Formula; Functional; Remark; Result
junction between KNbO₃ and PbGe₀.₇₅Ti₀.₂₅O₃, strained to SrTiO₃ (001); an ML model of a dielectric-dependent hybrid+SOC; this method failed a lab check; valence band step from the second layer to the first layer -0.96 eV
solid solution of chlorine in titanium at a temperature of 650 K; ML-r²SCAN; -; free energy of solute segregation to grain boundaries -0.38 eV
amorphous Nb₁₉.₁Ta₇.₅Ti₂.₃O₇₁.₁; ML-r²SCAN; a learned potential made the glass; static dielectric constant ε0 23.1
ScRu on AlGaN2(000-1); ML-r²SCAN; -; interfacial energy 0.77 J/m2